Estimated by a model fitted to DFT

AuZn(100) [Pm-3m] grown on yttrium tetraboride (001) [P4/mbm] by surrogate r2SCAN+rVV10 => work of separation 2.96 J/m^2
thallium fluoride (001) [Pbcm] grown on strontium zinc oxide (001) [Pnma] by surrogate r2SCAN+rVV10 => work of separation 1.38 J/m^2
I-42m Cu2CdSnS4(001) on Fd-3m Si(110) by surrogate r2SCAN+rVV10 => work of separation 1.33 J/m^2
strontium sulfide (100) [Fm-3m] grown on cesium hexafluorogermanate (110) [Fm-3m] by surrogate r2SCAN+rVV10 => work of separation 0.37 J/m^2
indium(001) [I4/mmm] grown on CuBS2(101) [I-42d] by surrogate r2SCAN+rVV10 (remark: this method failed a lab check: work of separation) => work of separation 1.09 J/m^2
tungsten carbide (10-10) [P-6m2] grown on Ni3Sn4(001) [C2/m] by surrogate r2SCAN+rVV10 => work of separation 2.99 J/m^2
terbium monotelluride (100) [Fm-3m] grown on gold(111) [Fm-3m] by surrogate r2SCAN+rVV10 => work of separation 1.7 J/m^2
P63/mmc V2AlC(0001) on P4/mmm PdHg(101) by surrogate r2SCAN+rVV10 => work of separation 3.62 J/m^2
I4/mmm Ca4P2O(001) on Pna21 CdP2(010) by surrogate r2SCAN+rVV10 => work of separation 0.86 J/m^2
strontium(0001) [P63/mmc] grown on HZO(001) [P-1] [baddeleyite (001)] by surrogate r2SCAN+rVV10 (remark: this method failed a lab check: work of separation) => work of separation 1.42 J/m^2
P21/c Ba3P14(010) on R-3m RbLaS2(10-11) by surrogate r2SCAN+rVV10 => work of separation 0.44 J/m^2
ZrNi3(10-10) [P63/mmc] grown on zirconium disilicide (010) [Cmcm] by surrogate r2SCAN+rVV10 => work of separation 4.85 J/m^2
I4/mmm TaNi2(001) on Pm-3m TbMg(110) by surrogate r2SCAN+rVV10 => work of separation 3.35 J/m^2
Pnma YF3(010) on Fm-3m LaP(100) by surrogate r2SCAN+rVV10 => work of separation 0.54 J/m^2
tantalum nitride (10-10) [P-6m2] grown on PZT 50/50 (110) [I4mm] [perovskite (100)] by surrogate r2SCAN+rVV10 (remark: this method failed a lab check: work of separation) => work of separation 1.87 J/m^2
P42/nmc HfO2(001) on Fm-3m Cs2SnCl6(100) by surrogate r2SCAN+rVV10 => work of separation 0.27 J/m^2